Machine-learning estimates, not calculations

Calculations on one Mg atom in place of a host Ge atom in the first coordination shell of one P atom in place of a host O atom in alpha-quartz GeO2 with ML-HSE06 yield a reaction energy gain for Mg_Ge(-2) + P_O(0) → Mg_Ge–P_O(-2) of 0.59 eV.
Calculations on Ba on Al's site next to Be on Al's site in corundum (Al2O3) with surrogate HSE06 yield a binding energy for all-neutral constituents of 1.79 eV.
Calculations on the 1NN complex of Mg on the Ga sublattice with a vacancy left by a missing N atom in wurtzite GaN with ML-predicted HSE06 yield a binding energy (positive if they attract) (Mg_Ga(-1) + v_N(+1) → Mg_Ga–v_N(0)) of 0.95 eV.
Calculations on a single Mn interstitial adjacent to the Al-on-Hf substitution in polar orthorhombic HfO2 with ML-predicted HSE06 yield a reaction energy gain for Al_Hf(-1) + Mn_i(+1) → Al_Hf–Mn_i(0) of 1.03 eV.